{"compound": "RuLa₂Ba₄SbO₁₂", "space_group": "C2/m, monoclinic", "method": "ML-r²SCAN", "maximum integrated spin magnetization within an atomic sphere [Bohr magnetons]": 1.59}